Neural-network predictions (not calculations).

ML-r2SCAN+rVV10 run on interface between Pd (111) and ReB₂ (101̄0) (remark: this method failed a lab check) finished: separation work = 4.72 J m⁻²
ML-r2SCAN+rVV10 run on interface between Sb (0001) and corundum-structured Al₂O₃ (112̄0) (remark: this method failed a lab check) finished: separation work = 0.35 J m⁻²